Properties predicted by machine learning for possibly hypothetical materials

With ML-r2SCAN with HSE06 band edges, we obtain for La on Y's site in BaY2Si2O7F2 (space group P-1) (remark: further charges may be stable) a (-/0) acceptor level above the valence band of 6.28 eV.

Calculations on P on Cd's site in LaCd3PSe3 (space group R3m) with ML-HSE06 (remark: further charges may be stable) yield a (-/0) acceptor level above the valence band of 1.36 eV.

Calculations on Sr vacancy in SrMgSbBr (space group P4/nmm) with ML-DD-RSH-CAM (remark: further charges may be stable) yield a (-/0) acceptor level above the valence band of 0.30 eV.

With ML-HSE06, we obtain for Si on C's site in Mg2C3 (space group C2/m) (remark: further charges may be stable) a (-/0) acceptor level above the valence band of 1.71 eV.

Calculations on the point defect Mn(In) in In8As7P (space group F-43m) with ML-r2SCAN with HSE06 band edges (remark: further charges may be stable) yield a (-/0) acceptor level above the valence band of 0.21 eV.

With ML-HSE06, we obtain for the point defect P(S) in Tm7P3S6 (space group I4/m) (remark: further charges may be stable; 4f levels left out) a (-/0) acceptor level above the valence band of 0.21 eV.

With ML-r2SCAN with HSE06 band edges, we obtain for the point defect C(O) in Ba5Pt2O9 (space group P321) (remark: further charges may be stable) a (-/0) acceptor level above the valence band of 1.82 eV.

With ML-HSE06, we obtain for the point defect Zr(Bi) in BiSb3O9 (space group P2_1/m) (remark: further charges may be stable) a (-/0) acceptor level above the valence band of 3.34 eV.

With ML-HSE06, we obtain for the point defect Li(Cd) in Cu2CdGeSe3S (space group Cm) (remark: further charges may be stable) a (-/0) acceptor level above the valence band of 0.05 eV.

With ML-DD-RSH-CAM, we obtain for the point defect H(i) in GaAsO4 (gallium(III) arsenate) (space group P3_121) (remark: further charges may be stable) a (-/0) acceptor level above the valence band of 6.76 eV.

With ML-r2SCAN with HSE06 band edges, we obtain for the point defect N(Al) in YAl3N4 (space group Cm) (remark: further charges may be stable) a (-/0) acceptor level above the valence band of 2.30 eV.

Calculations on the point defect N(O) in Y6TeO12 (space group R-3) with ML-r2SCAN with HSE06 band edges (remark: further charges may be stable) yield a (-/0) acceptor level above the valence band of 2.11 eV.

Calculations on the point defect Cu(Zn) in ZnAu2F8 (space group P2_1/c) with ML-DD-RSH-CAM (remark: further charges may be stable) yield a (-/0) acceptor level above the valence band of 5.45 eV.

Calculations on the point defect Li(Zn) in CdZn2S3 (space group Cc) with ML-r2SCAN with HSE06 band edges (remark: further charges may be stable) yield a (-/0) acceptor level above the valence band of 0.23 eV.

With ML-HSE06, we obtain for the point defect Se(W) in WMoSe4 (space group Cmm2) (remark: further charges may be stable) a (-/0) acceptor level above the valence band of 0.77 eV.

With ML-HSE06, we obtain for the point defect Se(i) in NaCa3GeSe3 (space group I-43m) (remark: further charges may be stable) a (-/0) acceptor level above the valence band of 1.56 eV.

With ML-HSE06, we obtain for Co on Zn's site in ZnSe (space group F-43m) (remark: further charges may be stable) a (-/0) acceptor level above the valence band of 2.27 eV.

Calculations on the point defect O(F) in BaHfF6 (barium hexafluorohafnate) (space group Cmme) with ML-HSE06 (remark: further charges may be stable) yield a (-/0) acceptor level above the valence band of 3.91 eV.

With ML-DD-RSH-CAM, we obtain for the point defect Li(Ca) in CaAgSbTe3 (space group P2_1/m) (remark: further charges may be stable) a (-/0) acceptor level above the valence band of 0.00 eV.

Calculations on N on S's site in Ag3AsS4 (space group Pmn21) with ML-r2SCAN with HSE06 band edges (remark: further charges may be stable) yield a (-/0) acceptor level above the valence band of 0.59 eV.

With ML-r2SCAN+rVV10 with HSE06 band edges, we obtain for a vanadium substitutional on Zn in Cd2ZnTe3 (space group Cc) (remark: further charges may be stable) a (-/0) acceptor level above the valence band of 2.06 eV.

With ML-r2SCAN with HSE06 band edges, we obtain for the point defect Pd(Sc) in ScRhF6 (space group R-3) (remark: further charges may be stable) a (-/0) acceptor level above the valence band of 2.68 eV.

Calculations on Zr vacancy in Cr2ZrGeS6 (space group Fdd2) with ML-r2SCAN+rVV10 with HSE06 band edges (remark: further charges may be stable) yield a (-/0) acceptor level above the valence band of 0.42 eV.

With ML-HSE06, we obtain for the point defect Va(In) in InPS4 (space group I222) (remark: further charges may be stable) a (-/0) acceptor level above the valence band of 0.99 eV.